# Output of a DFT surrogate for possibly hypothetical materials (not first-principles results)

Task: estimate the ML-r2SCAN+rVV10 with HSE06 band edges result for P63mc CdS (10-10) grown on I-42d CuAlTe2 (110).
Answer: conduction offset (film less substrate) -1.22 eV

Q: What does ML-r2SCAN+rVV10 with HSE06 band edges give for 4H SiC (0001)A grown on P-3m1 CaZn2P2 (0001)?
A: The conduction offset (film less substrate) is 0.77 eV.

Q: What does ML-r2SCAN+rVV10 with HSE06 band edges give for R-3m Ca2AsI (10-14) grown on F-43m BeSe (110)?
A: The conduction offset (film less substrate) is -0.06 eV.

Q: What does ML-r2SCAN+rVV10 with HSE06 band edges give for I-42m Cu2ZnGeSe4 (101) grown on Pnma YF3 (101)?
A: The conduction offset (film less substrate) is -3.83 eV.

Q: What does ML-r2SCAN+rVV10 with HSE06 band edges give for Fm-3m SrF2(111) on P63/m Si3N4(10-10)?
A: The conduction offset (film less substrate) is -0.69 eV.

Q: What does ML-r2SCAN+rVV10 with HSE06 band edges give for P63/mmc InSe (0001) grown on P-6m2 GaSe (0001)?
A: The conduction offset (film less substrate) is -0.86 eV.

Task: estimate the ML-r2SCAN+rVV10 with HSE06 band edges result for Fm-3m MgO (100) grown on R-3 ZnPtF6 (01-12).
Answer: conduction offset (film less substrate) 4.76 eV

Task: estimate the ML-r2SCAN+rVV10 with HSE06 band edges result for Pmmm KAuO2 (001) grown on R-3c LaAlO3 (10-14).
Answer: conduction offset (film less substrate) 1.06 eV

Q: What does ML-r2SCAN+rVV10 with HSE06 band edges give for R-3 CaSnO3 (10-14) grown on P-4m2 Ga2AsP (001) [zincblende (100)]?
A: The conduction offset (film less substrate) is -0.28 eV.

Q: What does ML-r2SCAN+rVV10 with HSE06 band edges give for I41/a CaZnF4 (112) grown on F-43m CdS (110)?
A: The conduction offset (film less substrate) is 2.15 eV.

Task: estimate the ML-r2SCAN+rVV10 with HSE06 band edges result for P63/mmc SrIn2P2 (10-12) grown on Fm-3m BaO (100).
Answer: conduction offset (film less substrate) 0.33 eV

Q: What does ML-r2SCAN+rVV10 with HSE06 band edges give for R-3m Ba3Nb2O8 (0001) grown on P-4m2 AlGaAs2 (100) [zincblende (110)]?
A: The conduction offset (film less substrate) is 3.63 eV.